Surrogate-model predictions

Within ML-estimated r2SCAN+rVV10, Cmcm Pd$_3$S(110) deposited on Fm$\bar{3}$m LaSb(100) is found to have a work of separation per unit area of 2.09 J m-2.
Within ML-estimated r2SCAN+rVV10, Pm$\bar{3}$m VTc(111) deposited on Pm$\bar{3}$m ScPt$_3$(111) is found to have a work of separation per unit area of 4.16 J m-2.
Fm$\bar{3}$m Au(111) deposited on P$\bar{6}$m2 MoP(0001) was studied in ML-estimated r2SCAN+rVV10, where its work of separation per unit area equals 3.39 J m-2.
Pnna BiNbO$_4$(010) deposited on R$\bar{3}$m Ba$_3$V$_2$O$_8$(0001) was studied in ML-estimated r2SCAN+rVV10, where its work of separation per unit area equals 0.78 J m-2.
Within ML-estimated r2SCAN+rVV10, P63/mmc Mg(0001) on Fm-3m ScB12(111) is found to have a work of separation per unit area of 4.11 J m-2.
Within ML-estimated r2SCAN+rVV10, P2$_1$3 PdGa(110) deposited on Fm$\bar{3}$m Rb$_2$Se(110) (remark: this method failed a lab check: work of separation) is found to have a work of separation per unit area of 0.79 J m-2.
Within ML-estimated r2SCAN+rVV10, Fm$\bar{3}$m Co$_2$FeAl(110) deposited on Pm$\bar{3}$m HfRu(110) is found to have a work of separation per unit area of 4.51 J m-2.
Fm$\bar{3}$m TbAs(100) deposited on P6/mmm VB$_2$(10$\bar{1}$2) was studied in ML-estimated r2SCAN+rVV10, where its work of separation per unit area equals 2.52 J m-2.
Within ML-estimated r2SCAN+rVV10, Pbam Pb$_3$O$_4$(100) deposited on P$\bar{3}$m1 Li$_2$CeP$_2$(0001) is found to have a work of separation per unit area of 0.71 J m-2.
Within ML-estimated r2SCAN+rVV10, I4/m Hf$_5$Te$_4$(100) deposited on Fm$\bar{3}$m CdF$_2$(110) (remark: this method failed a lab check: work of separation) is found to have a work of separation per unit area of 1.05 J m-2.
Within ML-estimated r2SCAN+rVV10, Re(0001) bonded to Sc$_2$O$_3$(110) (remark: this method failed a lab check: a work of adhesion's change between two substrates) is found to have an interface separation energy of 1.52 J m-2.
Ibam SiSe$_2$(110) deposited on Pm$\bar{3}$m K$_3$OI(100) was studied in ML-estimated r2SCAN+rVV10, where its work of separation per unit area equals 0.41 J m-2.
Within ML-estimated r2SCAN+rVV10, Fm$\bar{3}$m Pd(100) deposited on P6$_3$/mcm Hf$_5$Ge$_3$(10$\bar{1}$0) is found to have a work of separation per unit area of 5.47 J m-2.
Within ML-estimated r2SCAN+rVV10, Pm-3m YAg(111) on Fm-3m Au(111) is found to have a work of separation per unit area of 3.21 J m-2.
Within ML-estimated r2SCAN+rVV10, P4/mbm Mo$_3$B$_2$(201) deposited on Pm$\bar{3}$m TbZn(110) is found to have a work of separation per unit area of 3.58 J m-2.
Within ML-estimated r2SCAN+rVV10, W(110) on VSi2(0001) (C40 structure) (remark: this method has passed no lab check, and failed one on pairs that react) is found to have an interface separation energy of 5.36 J m-2.
Immm Li2PdO2(001) on Fddd RuAl2(111) was studied in ML-estimated r2SCAN+rVV10, where its work of separation per unit area equals 2.01 J m-2.
Fm-3m NbN(100) on P-6m2 TaN(10-10) was studied in ML-estimated r2SCAN+rVV10, where its work of separation per unit area equals 2.08 J m-2.
Im-3m Cs(100) on Fm-3m TiC(100) was studied in ML-estimated r2SCAN+rVV10, where its work of separation per unit area equals 0.51 J m-2.
P21/m NbSe3(001) on Pnma BaI2(101) was studied in ML-estimated r2SCAN+rVV10 (remark: this method failed a lab check: work of separation), where its work of separation per unit area equals 0.24 J m-2.
I4/mcm Fe$_2$B(001) deposited on Cmmm Ta$_5$B$_6$(010) was studied in ML-estimated r2SCAN+rVV10, where its work of separation per unit area equals 7.18 J m-2.
P-6m2 NbN(10-11) on Cmcm YSi(010) was studied in ML-estimated r2SCAN+rVV10, where its work of separation per unit area equals 3.15 J m-2.
F$\bar{4}$3m GaP(110) deposited on R$\bar{3}$m Sr$_2$NI(11$\bar{2}$0) was studied in ML-estimated r2SCAN+rVV10, where its work of separation per unit area equals 0.68 J m-2.
Within ML-estimated r2SCAN+rVV10, Im-3m Na(110) on Fm-3m RbBr(100) (remark: this method failed a lab check: work of separation) is found to have a work of separation per unit area of 0.13 J m-2.
Within ML-estimated r2SCAN+rVV10, C2/m TaAs$_2$(20$\bar{1}$) deposited on Fm$\bar{3}$m Ni(111) is found to have a work of separation per unit area of 3.22 J m-2.
I4/mmm TiAl3(001) on Pnma Sr2Sn(001) was studied in ML-estimated r2SCAN+rVV10 (remark: this method failed a lab check: work of separation), where its work of separation per unit area equals 1.49 J m-2.
Within ML-estimated r2SCAN+rVV10, P6/mmm ThNi2(10-11) on P4/mmm Sr2Nb5O9(001) is found to have a work of separation per unit area of 1.73 J m-2.
R$\bar{3}$m TlBiTe$_2$(01$\bar{1}$2) deposited on Fddd RuAl$_2$(001) was studied in ML-estimated r2SCAN+rVV10, where its work of separation per unit area equals 1.37 J m-2.
Within ML-estimated r2SCAN+rVV10, P$\bar{3}$m1 BaMg$_2$P$_2$(10$\bar{1}$1) deposited on P$\bar{3}$m1 Mg$_3$Sb$_2$(10$\bar{1}$1) is found to have a work of separation per unit area of 1.13 J m-2.
P6$_3$/mmc Sm(0001) deposited on Pnnm CrB$_4$(001) was studied in ML-estimated r2SCAN+rVV10, where its work of separation per unit area equals 3.51 J m-2.
P2$_1$/c TaON(100) deposited on R$\bar{3}$m NaScO$_2$(10$\bar{1}$4) was studied in ML-estimated r2SCAN+rVV10, where its work of separation per unit area equals 0.6 J m-2.
Pcca BiGaO$_3$(001) deposited on P6$_3$/mmc K$_3$P(10$\bar{1}$0) was studied in ML-estimated r2SCAN+rVV10, where its work of separation per unit area equals 0.68 J m-2.